Surrogate-model predictions

Calculations on the first-neighbour pair formed by interstitial Cu and the Ga_i defect in zinc-blende GaP with ML-estimated HSE06 (remark: shallow levels aren't counted) yield a transition level for +4/+2 relative to the VBM of 0.13 eV. With estimated HSE06, we obtain for Be on the Zn sublattice and substitutional Li on the Zn site on neighbouring sites in wurtzite ZnO (remark: shallow levels aren't counted) a E(0/-1) − E_VBM of 0.62 eV. With surrogate HSE06, we obtain for a Fe interstitial complexed with vanadium at a substitutional site in cubic diamond (carbon) (remark: shallow levels aren't counted) a (0/-) level relative to the valence band maximum of 4.42 eV. With ML-predicted HSE06, we obtain for the first-neighbour pair formed by a single P atom replacing N and the Cl-on-N substitution in wurtzite GaN (remark: shallow levels aren't counted) a +2/0 level, VBM-referenced of 2.99 eV. Calculations on a beryllium interstitial beside boron in place of one hafnium atom in HfO2 [Pca21] with ML-predicted HSE06 (remark: shallow levels aren't counted) yield a ε(-2/-3) referenced to the valence band edge of 5.45 eV. With ML-estimated HSE06, we obtain for the Sn_Si substitutional defect adjacent to Sn at a site normally held by Si in β-Si3N4 [P63/m] (remark: shallow levels aren't counted) a transition level for 0/-2 relative to the VBM of 4.11 eV. Calculations on a complex of C in place of one S atom and a Fe_W substitution in 2H-WS2 [P63/mmc] with surrogate HSE06 (remark: shallow levels aren't counted) yield a transition level above valence band (0/-1) of 0.68 eV. With estimated HSE06, we obtain for P on Si's site next to interstitial H in α-quartz SiO2 (remark: shallow levels aren't counted) a (0/-2) level measured from the valence band maximum of 7.21 eV. Calculations on one Se atom in place of a host O atom adjacent to the O vacancy in ceria (CeO2) with estimated HSE06 (remark: shallow levels aren't counted) yield an energy of the +2/0 transition above the valence band top of 3.05 eV. Calculations on an interstitial N atom and Ca substituting for Cu on neighbouring sites in cuprite (Cu2O) with ML-estimated HSE06 (remark: shallow levels aren't counted) yield a ε(+1/0) − E_V of 0.37 eV. Calculations on a manganese atom at an interstitial site beside carbon on the nitrogen site in h-BN [P63/mmc] with ML-HSE06 (remark: shallow levels aren't counted) yield a (0/-1) level measured from the valence band maximum of 5.5 eV. Calculations on a complex of a C_Al substitution and a Fe_Al substitution in α-Al2O3 with ML-HSE06 (remark: shallow levels aren't counted) yield an energy of the -1/-2 transition above the valence band top of 5.14 eV. With ML-estimated HSE06, we obtain for C on O's site next to interstitial H in tetragonal SrTiO3 [I4/mcm] (remark: shallow levels aren't counted) a location of ε(+7/+5) above the valence band edge of 1.81 eV. With ML-HSE, we obtain for a Nb substitutional on Mg neighboring vanadium in an interstitial position in B1 magnesium oxide (remark: shallow levels aren't counted) a transition level (4+/3+) above Ev of 2.94 eV. Calculations on the nearest-neighbour configuration of H at an interstitial site and a single Mn interstitial in zinc-blende ZnSe [F-43m] with ML-estimated HSE06 (remark: shallow levels aren't counted) yield a thermodynamic charge transition level (+1/0) from the valence band of 1.24 eV. With estimated HSE06, we obtain for the first-neighbour pair formed by Sn substituting for Si and Pd substituting for Si in diamond cubic Si [Fd-3m] (remark: shallow levels aren't counted) a ε(0/-1) referenced to the valence band edge of 0.97 eV.